Neural-network predictions for real and hypothetical materials (not first-principles results):

compound  theory  remark  total dielectric constant (electronic + ionic)
amorphous Co59Al27Si14 oxide  ML-DFT-r2SCAN  a learned potential made the glass  10.1
SnZnGeOx glass (Sn:Zn:Ge = 69:20:11)  ML-DFT-r2SCAN  a learned potential made the glass  14.1
amorphous In53Ge40Zn7 oxide  ML-DFT-r2SCAN  a learned potential made the glass  12.8
amorphous Hf87La7Al6 oxide  ML-DFT-r2SCAN  a learned potential made the glass  19.1
Si-Mg-O-N glass (cation ratio Si:Mg = 78:22, N/(N+O) = 0.66)  ML-DFT-r2SCAN  a learned potential made the glass  8.5
Bi-In-O-N glass (cation ratio Bi:In = 57:43, N/(N+O) = 0.78)  ML-DFT-r2SCAN  a learned potential made the glass  25.0
Si0.349C0.581N0.07:H glass (14 at.% H, 1.934 g/cc)  ML-DFT-r2SCAN  a learned potential made the glass  9.0
Si-La-Al-O-N glass (cation ratio Si:La:Al = 81:14:5, N/(N+O) = 0.28)  ML-DFT-r2SCAN  a learned potential made the glass  8.2
TiZrBaOx glass (Ti:Zr:Ba = 66:30:4)  ML-DFT-r2SCAN  a learned potential made the glass  27.4
amorphous Nb44Si56 at 3.029 g/cm³  ML-DFT-r2SCAN  a learned potential made the glass  18.1
SnHfSiGaOx glass (Sn:Hf:Si:Ga = 56:25:11:8)  ML-DFT-r2SCAN  a learned potential made the glass  14.0
Ge–Se–S glass (28 at.% Ge, 42 at.% Se and 30 at.% S)  ML-DFT-r2SCAN  a learned potential made the glass  6.66